Estimates, from a fitted model

For each compound: ML-estimated hardness H [gigapascals]; ML-estimated volume modulus [GPa]; ML-estimated formation energy [eV per atom]; ML-estimated mean atomic volume [Å³ per atom]; ML-estimated melting temperature [kelvins]
HfMoZr 3.64, 130, -0.14, 20.3, 1933
Ta0.88Re0.12 4.50, 221, -0.12, 17.65, 2966
Ti3Al0.1Ga0.9 6.9, 112, -0.32, 16.55, 1711
Ta0.01Ti0.05Nb1.9Fe0.1Pb0.95O6 4.47, 116, -2.50, 13.46, 1473
Tm0.03Hf0.97 1.95, 108, -0.07, 22.6, 2333
P4V3 8.9, 144, -0.73, 13.88, 1664
MnGeRuRhNi 4.81, 185, -0.35, 13.43, 1380
Ni0.5Rh1.5 1.30, 243, 0.00, 13.17, 1861
LiMgBO3 (lithium magnesium borate) 6.0, 93, -2.83, 9.04, 1519
Zr2SnN 3.86, 156, -1.27, 17.10, 2194
B4Te 15.8, 104, -0.11, 11.90, 2022
Ag3AsSe4 1.09, 39.3, -0.11, 24.7, 824
K3RbEr2Te5 1.02, 21.0, -1.42, 37.9, 1280
Al2.9285Ni1.9675Nd0.082Fe0.022 13.5, 136, -0.57, 13.90, 1612
Y0.92Al0.08H1.9 4.38, 77, -0.73, 11.97, 1453